## Zr<sub>2</sub>Mn<sub>3</sub>Zn [P6<sub>3</sub>/mmc, #194]
ML-r²SCAN results
intraband plasma frequency: 2.0 eV

## amorphous Ge58Mg30Hf12 oxide
ML-r²SCAN results
remark: a learned potential made the glass
static dielectric constant: 10